formula, symmetry, functional, hole density of states mass [m_e]
monoclinic TlBi2In3S9, P21/m, ML-r²SCAN, 3.8
cubic Ra2MnWO6, Fm-3m, ML-r2SCAN+U, 11